Estimates, from a fitted model

# ML-estimated E_g [eV]; ML-estimated highest zone-centre phonon frequency [cm-1]
CsBiO₃ 2.29 620
Cs₂GeH₆ 3.38 1838
Ag3SBr0.75I0.25 1.06 288
FePS₄ 1.70 601
Rb2NaScI6 2.83 208
Zn₇GaGe₃SbS₁₃ 2.57 397
Sr₂SmPO₆ 5.71 944
Tl1.7Ag0.3Hg3S4 1.88 345
BaAg0.82Na0.18Sb 0.59 177
Cs₂SnP₂S₆ 2.78 607
Gd₀.₆NaHo₀.₄S₂ 3.68 278
Cu6H12Pt6O24 2.14 1950
In0.08Ga0.6As0.92P0.4 1.07 379
Ga₀.₅Al₀.₅F₃ 9.29 684
Sr4V1.9P0.1Se6O21 2.92 949
CrSn₀.₀₂Si₀.₉₈Te₃ 0.39 494
SrCuSeO 1.02 478
DyTa₀.₄Nb₀.₆O₄ 4.59 824
Ag₃SBr₀.₆I₀.₄ 1.03 289
K₅Li₂In₂AuCl₁₆ 2.54 372
BaZrSe₃ (barium zirconium selenide) 1.08 258
Ge₀.₈₅Sn₀.₁₅O₂ 4.34 897
K0.8Rb0.2F 10.18 221
Sr₃Bi₁.₀₆N₀.₈₉₂₄Cu₀.₀₇₇₆O₀.₀₅ 0.88 302
BiSBr0.11Cl0.89 1.89 312
Cd₀.₈Ca₀.₂O 2.68 409
orthorhombic DyS₂ (dysprosium disulfide) (space group Pnnm) 1.95 384
Cs₉Bi₁₃S₂₄ 1.31 282
Tl2Te0.19Se2.81 1.10 219
YTl₃Ge₂Se₇ 1.47 291
Cu₀.₀₁Bi₁.₉₄Sb₀.₀₆Te₂Se 0.28 153
Y0.9La0.1Cu3Te3 0.34 201